Read every value below as a machine-learned estimate of what the stated method would give, not as a calculation or measurement. Some random noise has been added.

The value we adopt for the ML-estimated HSE06 pair dissociation energy (energy needed to split the neutral pair into isolated neutral defects) of a vacancy left by a missing Ga atom as a nearest neighbour of Sn substituting for Ga in GaSb (F-43m) is 0.42 eV.
Evaluating the complex binding energy (sum of the two neutral formation energies minus that of the neutral pair) for the 1NN complex of C occupying one O site with a single Zr interstitial in GeO2 (P42/mnm) with ML-estimated HSE06 gives about 3.6 eV.
For the nearest-neighbour configuration of an interstitial Fe atom and a single As atom replacing B in BN (F-43m), we find the ML-estimated HSE06 pairing energy (isolated neutral defects minus neutral pair, positive if bound) to be about 1.12 eV.
If you need the complex binding energy (sum of the two neutral formation energies minus that of the neutral pair) for the first-neighbour pair formed by an extra Sc atom between lattice sites and one In atom in place of a host Cd atom in zinc-blende CdTe, ML-estimated HSE06 gives about 0.4 eV.
The ML-estimated HSE06 number for the neutral-state binding energy of a single Mo atom replacing B and S on the N sublattice in adjacent positions in the cubic BN lattice is 0.1 eV.
For a pair of adjacent defects in litharge-type SnO comprising one O atom in an interstitial position and Si at a site normally held by O, ML-estimated HSE06 gives the pairing energy (isolated neutral defects minus neutral pair, positive if bound) as 1.22 eV.
ML-estimated HSE06 | the nearest-neighbour configuration of a vacancy left by a missing Zn atom and a single As atom replacing Zn in zinc-blende ZnSe | pair binding energy (energy of the isolated neutral defects minus that of the neutral pair) | 3.2 eV
In the ML-estimated HSE06 description of one Na atom in an interstitial position and substitutional S on the C site in adjacent positions in the 3C-SiC lattice (remark: all defects neutral), the defect-defect binding energy is 0.59 eV.
Turning to the 1NN complex of the Pt_In substitutional defect with an extra Ni atom between lattice sites in In2O3, the ML-estimated HSE06 association energy (energy released on pairing, with all species neutral) amounts to 0.61 eV.
Going by ML-estimated HSE06, the binding energy for the C_O substitutional defect and Bi at a site normally held by O in adjacent positions in the monoclinic HfO2 lattice (remark: all defects neutral) should be 2.1 eV.
The predicted binding energy (cost of moving the two defects far apart, all species neutral) for a single H adatom as a nearest neighbour of an empty W lattice site in monolayer WS2, using ML-estimated HSE06, is 2.5 eV.
ML-estimated HSE06 puts the binding energy (neutral pair relative to its separate neutral parts, positive if bound) for a single B interstitial as a nearest neighbour of Ti occupying one In site in zinc-blende InP at about 1.22 eV.
Based on ML-estimated HSE06, the binding energy (cost of moving the two defects far apart, all species neutral) for a single Ag interstitial next to the Se_O substitutional defect in HfZrO4 (Pc) is estimated at 0.7 eV.
Method: ML-estimated HSE06; property: pair binding strength (energy by which the neutral pair lies below its separate neutral constituents); structure: the Sc interstitial adjacent to one Ru atom in place of a host Ga atom in zinc-blende GaSb; value: 1.05 eV.
As for a single W atom replacing N in the first coordination shell of Ni substituting for N in orthorhombic Si2N2O, the pairing energy (isolated neutral defects minus neutral pair, positive if bound) with ML-estimated HSE06 comes out at about 1.36 eV.
Note that the ML-estimated HSE06 neutral complex binding energy for Al occupying one W site immediately neighbouring Zr occupying one W site in WSe2 (P63/mmc) is 0.5 eV.
